- RhCa(010) surface [No. 63]: ML-RPBE CH3 adsorption energy using the revised PBE functional of Hammer, Hansen and Nørskov 0.54 eV
- LaTlS2(10-14) surface [No. 166]: ML-r2SCAN+rVV10 ionization potential 4.60 eV
- Ti2PtBa4O10 [No. 64], Se at the O position: ML-r2SCAN with HSE06 band edges (remark: further charges may be stable) (+1/0) charge transition level above the VBM 1.07 eV
- MgCd3Te4 [Amm2], Al on Mg's site, in the growth that favours it most: ML-r2SCAN+rVV10 with HSE06 band edges (remark: further charges may be stable) defect formation energy at mid-gap -0.09 eV
- C2H6KN4O4P [No. 43]: ML-r2SCAN+rVV10 B0 30.7 GPa
- junction between InxAl1−xP (x = 0.1875) and MgS (substrate: GaAs(001)): ML-HSE06 + spin-orbit coupling (remark: this method failed a lab check) valence-band edge of In0.1875Al0.8125P above that of MgS 1.90 eV
- Nb11Ge10 [No. 61], neutral Nb vacancy, Nb-rich growth conditions: ML-DFT-r2SCAN formation energy 1.28 eV
- CdAg2SiSe3S [No. 8], Co at the Cd position, in the growth regime where the defect forms most readily: ML-r2SCAN+rVV10 with HSE06 band edges (remark: further charges may be stable) defect formation energy at mid-gap 0.49 eV
- CaPdF6(11-20) with a Mo(110) overlayer, fit 2: ML-r2SCAN+rVV10 with HSE06 band edges (remark: this method failed a lab check) n-SBH 0.83 eV
- junction between YAlxSc1−xO3 (x = 0.5) and KNbO3 (substrate: Na0.5Ag0.5SbO3(001)): an ML model of a dielectric-dependent hybrid + spin-orbit coupling (remark: this method failed a lab check) valence-band edge of YAl0.5Sc0.5O3 above that of KNbO3 -0.14 eV
- Cl-doped Co at 400 K: ML-DFT-r2SCAN intergranular segregation free energy -1.27 eV
- AlPb on an a-HfO2 substrate: ML-DFT-r2SCAN (remark: a learned potential made the glass) unrelaxed work of separation 1.13 J m⁻²
- Tm2BaO4 [No. 63], K at the Ba position: an ML model of the study of a defect (r2SCAN, against HSE06's band edges, with one trapped carrier's self-interaction removed) (remark: further charges may be stable) defect formation energy for a midgap Fermi level, minimized over the allowed atomic chemical potentials -0.32 eV
- 1L-BiOCl contacted by Ir(110): ML-r2SCAN+rVV10 unrelaxed work of separation W_sep 0.78 J m⁻²
- Hf8Nb20ReTc3 [Pmm2]: ML-DFT-r2SCAN ħω_p 4.23 eV
- HfCaSe3 [No. 62]: ML-r2SCAN+rVV10 predicted bandgap energy 0.95 eV
- SnZnCuAgTe4 [No. 82], Mg at the Cu position: ML-r2SCAN+rVV10 with HSE06 band edges (remark: further charges may be stable) (+1/0) charge transition level above the VBM 0.42 eV
- Au7GeTcSb7F48 [C2/c]: ML-DFT-HSE06 predicted bandgap energy 2.45 eV
- Be8Ni4Co [No. 10]: ML-DFT-r2SCAN (remark: without LO-TO splitting) top zone-centre optical mode 669 cm^-1
- Zn3Ag [Cmcm]: ML-DFT-r2SCAN ħω_p 8.21 eV
- double perovskite TaDySr2O6: ML-DFT-r2SCAN ΔEf -3.49 eV/atom
- SrZrP2O8 [No. 2], Ni at the Zr position: ML-DFT-HSE06 (remark: further charges may be stable) (0/−1) charge transition level above the VBM 0.95 eV
- junction between Al0.1875Ga0.8125As0.6875P0.3125 and Ge (substrate: GaAs(001)): ML-HSE06 + spin-orbit coupling (remark: this method failed a lab check) conduction-band edge of Ge above that of Al0.1875Ga0.8125As0.6875P0.3125 -0.23 eV
- Mg2NbPt9 [P4/mmm], (113) surface: ML-DFT-r2SCAN E_vac − EF 4.95 eV
- AlMgI5(110) surface [No. 71], from the bulk band edges: ML-DFT-r2SCAN ionization potential 6.54 eV
- InTl3Al2Te6 [No. 1]: ML-DFT-r2SCAN electron band mass 0.47 m₀
- La3Se3S [I4132]: ML-DFT-r2SCAN predicted bandgap energy 0.00 eV
- Na3Li(C2O4)2 [P-1]: ML-DFT-r2SCAN B0 38.3 GPa
- Zr3Rh [P-6m2], (11-20) surface: ML-RPBE OH adsorption energy using the revised PBE functional of Hammer, Hansen and Nørskov -2.22 eV
- Ca2Al5Cu2Au3 [Pnma], (310) surface: ML-DFT-r2SCAN E_vac − EF 3.90 eV
- 1L-GaS contacted by Pt(100): ML-r2SCAN+rVV10 with HSE06 band edges (remark: this method failed a lab check) n-SBH 1.11 eV
- Fm-3m TiN(100) on Fm-3m La(111): ML-r2SCAN+rVV10 (remark: this method failed a lab check) work of separation per unit area 1.85 J m⁻²